Estimates from a network trained on simulations for known or invented materials:

amorphous Hf91Si9 oxide
functional: ML-r2SCAN+rVV10
remark: a learned potential made the glass
ΔE_form: -3.66 eV atom⁻¹

non-crystalline calcium-magnesium-selenium (18 at.% Ca, 11 at.% Mg and 71 at.% Se)
functional: ML-r2SCAN+rVV10
remark: a learned potential made the glass
ΔE_form: -0.75 eV atom⁻¹

non-crystalline Si30.4La7.1O44.3N18.1
functional: ML-r2SCAN+rVV10
remark: a learned potential made the glass
ΔE_form: -2.52 eV atom⁻¹

non-crystalline Nb24.6Ba6.9O68.5
functional: ML-r2SCAN+rVV10
remark: a learned potential made the glass
ΔE_form: -2.99 eV atom⁻¹

non-crystalline Ge32Sc5.7O41.7N20.6
functional: ML-r2SCAN+rVV10
remark: a learned potential made the glass
ΔE_form: -1.47 eV atom⁻¹

non-crystalline SiC2.846 (density 3.013 g/cm³)
functional: ML-r2SCAN+rVV10
remark: a learned potential made the glass
ΔE_form: 0.53 eV atom⁻¹

amorphous Si70N10F11W9 at 2.537 g/cm³
functional: ML-r2SCAN+rVV10
remark: a learned potential made the glass
ΔE_form: -0.27 eV atom⁻¹

non-crystalline germanium-antimony-selenium-sulfur (20 at.% Ge, 41 at.% Sb, 25 at.% Se and 14 at.% S)
functional: ML-r2SCAN+rVV10
remark: a learned potential made the glass
ΔE_form: -0.06 eV atom⁻¹

amorphous Si66Ca22La12 oxide
functional: ML-r2SCAN+rVV10
remark: a learned potential made the glass
ΔE_form: -3.19 eV atom⁻¹

non-crystalline Te30.3Mg4.5O65.2
functional: ML-r2SCAN+rVV10
remark: a learned potential made the glass
ΔE_form: -1.25 eV atom⁻¹

non-crystalline indium-germanium-tellurium (10 at.% In, 17 at.% Ge and 73 at.% Te)
functional: ML-r2SCAN+rVV10
remark: a learned potential made the glass
ΔE_form: -0.02 eV atom⁻¹

non-crystalline Te26.2Ta6.1O67.7
functional: ML-r2SCAN+rVV10
remark: a learned potential made the glass
ΔE_form: -1.50 eV atom⁻¹

non-crystalline SiC0.548N0.065 (density 2.650 g/cm³)
functional: ML-r2SCAN+rVV10
remark: a learned potential made the glass
ΔE_form: 0.14 eV atom⁻¹

non-crystalline tin-germanium-selenium (33 at.% Sn, 59 at.% Ge and 8 at.% Se)
functional: ML-r2SCAN+rVV10
remark: a learned potential made the glass
ΔE_form: 0.12 eV atom⁻¹

non-crystalline germanium-arsenic-antimony (12 at.% Ge, 64 at.% As and 24 at.% Sb)
functional: ML-r2SCAN+rVV10
remark: a learned potential made the glass
ΔE_form: 0.08 eV atom⁻¹

non-crystalline Ti19Si14.3O66.7
functional: ML-r2SCAN+rVV10
remark: a learned potential made the glass
ΔE_form: -3.12 eV atom⁻¹

amorphous Sb56Ga34Fe10
functional: ML-r2SCAN+rVV10
remark: a learned potential made the glass
ΔE_form: 0.10 eV atom⁻¹

amorphous cobalt-yttrium-iron (53 at.% Co, 33 at.% Y and 14 at.% Fe)
functional: ML-DFT-r2SCAN
remark: a learned potential made the glass
ΔE_form: 0.02 eV atom⁻¹

non-crystalline Al36.4Si2.6Sr2.6Hf1.7O38.6N18.1
functional: ML-r2SCAN+rVV10
remark: a learned potential made the glass
ΔE_form: -2.58 eV atom⁻¹

amorphous Si48Hf46Ti6 oxide
functional: ML-r2SCAN+rVV10
remark: a learned potential made the glass
ΔE_form: -3.29 eV atom⁻¹

amorphous iron-aluminum-boron (60 at.% Fe, 27 at.% Al and 13 at.% B)
functional: ML-DFT-r2SCAN
remark: a learned potential made the glass
ΔE_form: -0.04 eV atom⁻¹

non-crystalline Al23.3Y9.5Zr4.7Ba2O60.6
functional: ML-r2SCAN+rVV10
remark: a learned potential made the glass
ΔE_form: -3.45 eV atom⁻¹

non-crystalline Zn15Ge7.9In7.9W6.7O62.6
functional: ML-r2SCAN+rVV10
remark: a learned potential made the glass
ΔE_form: -1.84 eV atom⁻¹

amorphous In61N23Ga16 oxide
functional: ML-r2SCAN+rVV10
remark: a learned potential made the glass
ΔE_form: -1.79 eV atom⁻¹